- NiLaGe (No. 3): ML-r2SCAN plasma energy ħω_p 1.64 eV
- InPd₃ (No. 59): ML-r2SCAN plasma energy ħω_p 5.10 eV
- Mn4Si2Ni2Pd13 (I4/mmm): ML-r2SCAN plasma energy ħω_p 3.76 eV
- InHg₃Li₆ (No. 11): ML-r2SCAN plasma energy ħω_p 4.57 eV
- Ga₄Au₂LaSr (No. 1): ML-r2SCAN plasma energy ħω_p 3.36 eV
- Sn₂GaGe (No. 122): ML-r2SCAN plasma energy ħω_p 4.42 eV
- Au₃ZnLa₃F (No. 25): ML-r2SCAN plasma energy ħω_p 3.28 eV
- Sn₂Al₂Y (No. 164): ML-r2SCAN plasma energy ħω_p 4.83 eV